Formula, Space group, Case, Theory, Remark, Result
"non-crystalline H-C (47 at.% C, balance H, ρ = 2.066 g/cm³)", -, -, ML-r2SCAN+rVV10, a learned potential made the glass, Young modulus 197 GPa
monoclinic As4Ca3Ga2(110) surface, C2/c, from the bulk band edges, ML-r2SCAN, -, IP 3.66 eV
tetragonal Be8C5Mg2(001) surface, I4/mmm, -, ML-r2SCAN, -, IP 2.31 eV
cubic Al6FeLa25Ti, Fm-3m, -, ML-r2SCAN, -, shear modulus μ 18.7 GPa
amorphous Sb16Te75Se9, -, -, ML-r2SCAN+rVV10, a learned potential made the glass, gravimetric density 5.75 g/cm³
tetragonal ZrH2(112) contact to cubic BAs(110), -, -, ML-r2SCAN+rVV10 with HSE06 band edges, this method failed a lab check, Schottky barrier to the conduction band 1.39 eV
amorphous ZrO2 covered by VBi, -, -, ML-r2SCAN, a learned potential made the glass, unrelaxed work of separation 0.42 J/m^2
tetragonal LiO4W, I4_1/a, -, ML-r2SCAN+U, -, static dielectric constant κ 11.0
orthorhombic MgSiN2(010) deposited on cubic MgS(100), -, -, ML-r2SCAN+rVV10 with HSE06 band edges, -, valence band offset ΔE_v (positive if lower in the substrate) -0.44 eV
monoclinic C8H5F3O2, P2_1/c, -, ML-HSE06, -, high-frequency dielectric constant 2.61
rhombohedral As2Li8Te, R-3m, -, ML-r2SCAN, without LO-TO splitting, highest optical phonon frequency at Γ 434 cm-1
monoclinic BiO2(100) deposited on hexagonal AgAlO2(10-10), -, -, ML-r2SCAN+rVV10 with HSE06 band edges, -, valence band offset ΔE_v (positive if lower in the substrate) 0.08 eV